Estimates from a network trained on simulations for materials that may not exist

ML-r2SCAN meta-GGA run on (0001) trigonal Mn2Tc6O surface in P-3m1 finished: surface energy = 1.42 J m-2
an ML model of a dielectric-dependent hybrid + spin-orbit coupling run on NaxAg1−xTaO3 (x = 0.5)/KTaO3 heterojunction on BaHf0.5Sn0.5O3(001) (remark: this method failed a lab check) finished: conduction band offset (second layer relative to the first layer) = -0.22 eV
ML-r²SCAN+rVV10 run on TiN(001) coating on SrF2(111) (fluorite structure) (remark: this method failed a lab check) finished: work of interfacial separation per unit area = 0.53 J m-2
ML-r2SCAN meta-GGA run on tetragonal SmSc7Al4N12 in I-4m2 finished: mean κ_lat at 300 K with no phonon–isotope scattering (r2SCAN phonon BTE) = 11.9 W m-1 K-1
ML-r²SCAN with HSE06 band edges run on tetragonal Ag2ZnSiSe4 in I-4, Sb_Se (remark: further charges may be stable) finished: transition level ε(-/0) measured from the VBM = 1.18 eV
ML-HSE06 hybrid DFT run on SrLa5In6 in Immm finished: estimated band gap = 0.00 eV
ML-r2SCAN meta-GGA run on monoclinic Sc2Cr2C3 in C2/m finished: estimated band gap = 0.00 eV
ML-HSE06 hybrid DFT run on orthorhombic CaBe5MnO8 in Immm finished: formation energy from the elements = -2.61 eV/atom
ML-r2SCAN meta-GGA run on orthorhombic Ca3La2Sb4 in Pnma finished: formation energy from the elements = -1.34 eV/atom
ML-r²SCAN+U run on CrV(AsO4)2 in P1 finished: formation energy from the elements = -1.87 eV/atom
ML-r²SCAN+rVV10 with HSE06 band edges run on ML HfSe2 in contact with HfSiS (remark: this method failed a lab check) finished: Ec − EF at the interface = 0.25 eV
ML-r2SCAN meta-GGA run on monoclinic NaTmZnWO6 in P21 finished: effective mass of a hole (m*h) = 3.9 m0